# Values estimated by a neural network for possibly hypothetical materials (not calculations)

| crystal | method | result |
|---|---|---|
| Fm-3m Pt(100) on Fm-3m Fe(100), fit 3 | ML-r2SCAN+rVV10 | ΔΦ (Pt relative to Fe) 1.93 eV |
| P63/mmc NbSe2(0001) on I4/m Nb5Te4(110) | ML-r2SCAN+rVV10 | ΔΦ (NbSe2 relative to Nb5Te4) 1.84 eV |
| L10 MnPt (101) on tetragonal Ti5Se4 (100) | ML-r2SCAN+rVV10 | ΔΦ (MnPt relative to Ti5Se4) 1.37 eV |
| rhombohedral Ni3S2 (10-11) on cubic Ni3Ge (100) | ML-r2SCAN+rVV10 | ΔΦ (Ni3S2 relative to Ni3Ge) -0.34 eV |
| L12 ScRh3 (100) on orthorhombic SrSn (001), coincidence cell 3 | ML-r2SCAN+rVV10 | ΔΦ (ScRh3 relative to SrSn) 1.58 eV |
| hexagonal NbN (10-10) on orthorhombic ScSi (111) | ML-r2SCAN+rVV10 | ΔΦ (NbN relative to ScSi) 1.45 eV |
| Fd-3m ZrW2(110) on Fm-3m Cu(110), fit 2 | ML-r2SCAN+rVV10 | ΔΦ (ZrW2 relative to Cu) -0.47 eV |
| Fd-3m TiW(111) [bcc (111)] on Fm-3m Pt(111) | ML-r2SCAN+rVV10 | ΔΦ (TiW relative to Pt) -2.28 eV |
| I4/mmm In(001) on Fm-3m Cu(111), fit 2 | ML-r2SCAN+rVV10 | ΔΦ (In relative to Cu) -0.90 eV |
| hexagonal Sc5Si3 (10-10) on orthorhombic BaPd (010) | ML-r2SCAN+rVV10 | ΔΦ (Sc5Si3 relative to BaPd) 1.39 eV |
| hexagonal TaB2 (0001) on rhombohedral Bi3Se4 (0001) | ML-r2SCAN+rVV10 | ΔΦ (TaB2 relative to Bi3Se4) 0.17 eV |
| R-3m Bi3Se4(0001) on P63/mmc Pm(0001), fit 2 | ML-r2SCAN+rVV10 | ΔΦ (Bi3Se4 relative to Pm) 1.54 eV |